Estimated by a model fitted to DFT

Q: What does estimated HSE06 give for the Cd_Hf-Ta_Hf pair in monoclinic HfO2?
A: The binding energy (positive if they attract) (Cd_Hf(-2) + Ta_Hf(-1) → Cd_Hf–Ta_Hf(-3)) is -0.25 eV.

Task: estimate the ML-HSE06 result for Ga on Al's site next to interstitial C in α-Al2O3.
Answer: binding energy (positive if they attract) (Ga_Al(-1) + C_i(-2) → Ga_Al–C_i(-3)) 0.51 eV